copper magnesium indium selenide CuMg2InSe4 [Cm], (401) face by ML-r2SCAN+rVV10 → surface energy γ 0.57 J m⁻²
lanthanum germanide La3Ge4 [Cmcm], (114) face by ML-r2SCAN → surface energy γ 0.82 J m⁻²
YZrUAl3Ga3B [P1], (111) surface by ML-r2SCAN → surface energy γ 1.33 J m⁻²
Cu8 Ga7 O16 Sb1 (130) [C2/m] by ML-r2SCAN → surface energy γ 0.71 J m⁻²
Sb2 Se7 Sn4 (021) [C2/m] by ML-RPBE → surface energy γ 0.03 J m⁻²
Cl2 Lu1 O2 Y1 (01-18) [R3m] by ML-r2SCAN → surface energy γ 0.69 J m⁻²
barium cobalt iron nitride Ba4CoFeN4 [Cm], (310) face by ML-r2SCAN → surface energy γ 0.56 J m⁻²
chromium molybdenum oxide Cr2MoO8 [Cmm2], (100) face by ML-r2SCAN → surface energy γ 0.23 J m⁻²
ordered Cs0.6Rb0.9Na0.5WO4 (001) [P21/m] by ML-r2SCAN → surface energy γ 0.23 J m⁻²
Al1 Co3 Hf2 Pd9 Si3 Ti6 (0001) [P-6m2] by ML-r2SCAN → surface energy γ 1.86 J m⁻²
Fe6 Pd1 Te1 (201) [Pm-3] by ML-r2SCAN → surface energy γ 1.41 J m⁻²
B2 Bi1 Ga1 O6 (110) [P-1] by ML-r2SCAN → surface energy γ 0.54 J m⁻²
magnesium copper oxide Mg2CuO3 [P31m], (11-22) face by ML-r2SCAN → surface energy γ 1.24 J m⁻²
V-Co-Os compound VCo3Os7 [Fd-3m], (211) face by ML-r2SCAN → surface energy γ 3.03 J m⁻²
zirconium scandium sulfide Zr2ScS3 [P-3m1], (01-14) face by ML-r2SCAN+rVV10 → surface energy γ 0.89 J m⁻²
H4 O2 Sr1 Y2 (110) [I4/mmm] by ML-r2SCAN+U+rVV10 → surface energy γ 0.82 J m⁻²
ordered MgSi0.4Ge0.6Ag2Te4 (210) [Pm] by ML-r2SCAN+D4 → surface energy γ 0.32 J m⁻²
Ge4 N1 P15 Si4 Zn8 (101) [P1] by ML-r2SCAN → surface energy γ 0.95 J m⁻²
VFe4Ga3 [Im-3m], (310) surface by ML-r2SCAN → surface energy γ 1.83 J m⁻²
potassium silver arsenide K2AgAs [Cmcm], (001) face by ML-r2SCAN+rVV10 → surface energy γ 0.46 J m⁻²
CuTe [F-43m], (311) surface by ML-r2SCAN → surface energy γ 0.40 J m⁻²
manganese rhodium germanide Mn2RhGe [I-4m2], (001) face by ML-r2SCAN → surface energy γ 1.56 J m⁻²
barium cobalt oxide BaCo2O [R-3m], (11-20) face by ML-r2SCAN → surface energy γ 0.72 J m⁻²
ruthenium zinc arsenide RuZnAs [Pnma], (101) face by ML-r2SCAN → surface energy γ 0.81 J m⁻²